Crystal	Symmetry	Theory	Predicted band gap [eV]
Pd₅Al₆	P3̄m1	ML-r2SCAN	0.0